These calculated values have been blurred a little, so none is exact

diamond (C), S–Si defect pair (S<sub>C</sub>–Si<sub>C</sub>)
functional: approximate hybrid DFT (HSE06)
binding energy (positive if they attract) (between neutral defects): 0.14 eV

monoclinic HfO2 [P21/c], Si on Hf's site next to interstitial O
functional: approximate hybrid DFT (HSE06)
binding energy (positive if they attract) (Si_Hf(0) + O_i(0) → Si_Hf–O_i(0)): 0.86 eV

beta-Si<sub>3</sub>N<sub>4</sub>, P–P defect pair (P<sub>Si</sub>–P<sub>Si</sub>)
functional: approximate hybrid DFT (HSE06)
binding energy (positive if they attract) (P_Si(-1) + P_Si(+1) → P_Si–P_Si(0)): 1.37 eV

sapphire (Al<sub>2</sub>O<sub>3</sub>), Ga–Ti defect pair (Ga<sub>Al</sub>–Ti<sub>Al</sub>)
functional: approximate hybrid DFT (HSE06)
binding energy (positive if they attract) (Ga_Al(0) + Ti_Al(+1) → Ga_Al–Ti_Al(+1)): 0.24 eV

wurtzite AlN [P6<sub>3</sub>mc], Be–Be defect pair (Be<sub>Al</sub>–Be<sub>Al</sub>)
functional: approximate hybrid DFT (HSE06)
binding energy (positive if they attract) (Be_Al(-1) + Be_Al(0) → Be_Al–Be_Al(-1)): 0.49 eV

wurtzite GaN [P63mc], B on Ga's site next to a vacancy of Ga
functional: approximate hybrid DFT (HSE06)
remark: B_Ga–v_Ga(+2) can rearrange into a lower defect; the host may rearrange around B_Ga–v_Ga(+2); B_Ga–v_Ga can rearrange into a lower defect
binding energy (positive if they attract) (B_Ga(+1) + v_Ga(+1) → B_Ga–v_Ga(+2)): 1.03 eV

4H-SiC, O–O defect pair (O<sub>C</sub>–O<sub>C</sub>)
functional: approximate hybrid DFT (HSE06)
binding energy (positive if they attract) (O_C(0) + O_C(0) → O_C–O_C(0)): 0.79 eV

diamond cubic Si [Fd-3m], Te on Si's site next to a vacancy of Si
functional: approximate hybrid DFT (HSE06)
remark: the host may rearrange around v_Si(-2)
binding energy (positive if they attract) (Te_Si(0) + v_Si(-2) → Te_Si–v_Si(-2)): 2.3 eV